Estimated by a model fitted to DFT

{"formula": "Na(110)/CdF2(110) junction", "xc": "ML-estimated r2SCAN+rVV10", "remark": "this method failed a lab check: work of separation", "work of separation [J/m²]": 1.6}
{"formula": "Mg(0001)/LiPd(0001) junction", "xc": "ML-estimated r2SCAN+rVV10", "work of separation [J/m²]": 2.68}